Estimates for ideal, clean interfaces

We ran estimated r2SCAN+rVV10 on the trigonal SrZn$_{2}$P$_{2}$ (0001)/hexagonal InN (0001)A interface and found that its work of separation W$_{sep}$ is 1.81 J m-2.